Be8Ge7SiAs4P12 (P1)
functional: ML-r²SCAN
high-frequency relative permittivity: 9.9

Rb3NaBe2F8 (rubidium sodium beryllium fluoride) (P-3m1)
functional: ML-r²SCAN0
high-frequency relative permittivity: 1.92